Surrogate-model predictions

Calculations on the O vacancy paired with interstitial Li in Hf0.5Zr0.5O2 in hafnia's polar orthorhombic form, with Hf and Zr in alternate (001) planes with ML-estimated HSE06 (remark: shallow levels aren't counted) yield a location of ε(+3/+1) above the valence band edge of 3.48 eV.
Calculations on a complex of Nb substituting for Hf and a Mn interstitial in monoclinic HfO2 with surrogate HSE06 (remark: shallow levels aren't counted) yield a transition level above valence band (+4/+3) of 1.88 eV.